Values estimated by a neural network for materials that may not exist (not calculations).

Q: What does ML-r2SCAN+rVV10 with HSE06 band edges give for the Os(0001)–monolayer PdSe₂ interface (remark: this method failed a lab check)?
A: The electron injection barrier is 1.10 eV.

Q: What does ML-r2SCAN+rVV10 with HSE06 band edges give for the Ca₂N–monolayer arsenene interface (remark: this method failed a lab check)?
A: The electron injection barrier is 0.56 eV.

Q: What does ML-r2SCAN+rVV10 with HSE06 band edges give for the Mg(101̄0)–monolayer ZrSe₂ interface (remark: this method failed a lab check)?
A: The electron injection barrier is 0.21 eV.

Q: What does ML-r2SCAN+rVV10 with HSE06 band edges give for the ZrN(100)–monolayer WSe₂ interface (remark: this method failed a lab check)?
A: The electron injection barrier is 0.31 eV.

Q: What does ML-r2SCAN+rVV10 with HSE06 band edges give for the HfSiS–monolayer WSSe (S side down) interface (remark: this method failed a lab check)?
A: The electron injection barrier is 0.79 eV.

Q: What does ML-r2SCAN+rVV10 with HSE06 band edges give for the W(111)–monolayer SnS interface (remark: this method failed a lab check)?
A: The electron injection barrier is 0.83 eV.

Task: estimate the ML-r2SCAN+rVV10 with HSE06 band edges result for the ZrSiTe–monolayer WSSe (S side down) interface (remark: this method failed a lab check).
Answer: electron injection barrier 0.94 eV

Task: estimate the ML-r2SCAN+rVV10 with HSE06 band edges result for monolayer PtSe2 on CuZn(110) (remark: this method failed a lab check).
Answer: electron injection barrier 0.89 eV

Task: estimate the ML-r2SCAN+rVV10 with HSE06 band edges result for the CoSi₂(110)–monolayer ZrS₂ interface (remark: this method failed a lab check).
Answer: electron injection barrier 0.43 eV

Task: estimate the ML-r2SCAN+rVV10 with HSE06 band edges result for the Tl(0001)–monolayer ZrSe₂ interface (remark: this method failed a lab check).
Answer: electron injection barrier 0.21 eV

Task: estimate the ML-r2SCAN+rVV10 with HSE06 band edges result for the Ti₃C₂Cl₂–monolayer MoSi₂N₄ interface (remark: this method failed a lab check).
Answer: electron injection barrier 1.24 eV

Q: What does ML-r2SCAN+rVV10 with HSE06 band edges give for the CuZn(110)–monolayer ZrNCl interface (remark: this method failed a lab check)?
A: The electron injection barrier is 0.26 eV.

Q: What does ML-r2SCAN+rVV10 with HSE06 band edges give for the NiTe₂–monolayer MoS₂ interface (remark: this method failed a lab check)?
A: The electron injection barrier is 0.54 eV.

Q: What does ML-r2SCAN+rVV10 with HSE06 band edges give for monolayer GaS on Co(0001) (remark: this method failed a lab check)?
A: The electron injection barrier is 0.64 eV.

Task: estimate the ML-r2SCAN+rVV10 with HSE06 band edges result for the Bi(011̄2)–monolayer GaS interface (remark: this method failed a lab check).
Answer: electron injection barrier 0.62 eV

Task: estimate the ML-r2SCAN+rVV10 with HSE06 band edges result for the Pt₃Sn(111)–monolayer MoSe₂ interface (remark: this method failed a lab check).
Answer: electron injection barrier 0.82 eV

Q: What does ML-r2SCAN+rVV10 with HSE06 band edges give for the Hf(0001)–monolayer SnS₂ interface (remark: this method failed a lab check)?
A: The electron injection barrier is 1.11 eV.

Q: What does ML-r2SCAN+rVV10 with HSE06 band edges give for monolayer Sb2Te3 on MoSi2(110) (remark: this method failed a lab check)?
A: The electron injection barrier is -0.24 eV.

Task: estimate the ML-r2SCAN+rVV10 with HSE06 band edges result for the Ti₃C₂Cl₂–monolayer TiS₃ interface (remark: this method failed a lab check).
Answer: electron injection barrier 0.30 eV

Task: estimate the ML-r2SCAN+rVV10 with HSE06 band edges result for the Ir(100)–monolayer SnO interface (remark: this method failed a lab check).
Answer: electron injection barrier 2.09 eV

Q: What does ML-r2SCAN+rVV10 with HSE06 band edges give for the AuIn₂(111)–monolayer h-BN interface (remark: this method failed a lab check)?
A: The electron injection barrier is 2.69 eV.

Task: estimate the ML-r2SCAN+rVV10 with HSE06 band edges result for the Ti₂CCl₂–monolayer InSe interface (remark: this method failed a lab check).
Answer: electron injection barrier 0.70 eV

Q: What does ML-r2SCAN+rVV10 with HSE06 band edges give for monolayer SnS2 on Cr(110) (remark: this method failed a lab check)?
A: The electron injection barrier is 0.99 eV.

Q: What does ML-r2SCAN+rVV10 with HSE06 band edges give for the Ta(111)–monolayer SnSe₂ interface (remark: this method failed a lab check)?
A: The electron injection barrier is 0.37 eV.